Surrogate-model predictions

We ran surrogate HSE06 on the Na–Ca complex (NaHf–CaHf) in monoclinic hafnium oxide [P2_1/c, #14] (remark: shallow levels aren't counted) and found that its transition level above valence band (-1/-3) is 1.55 eV.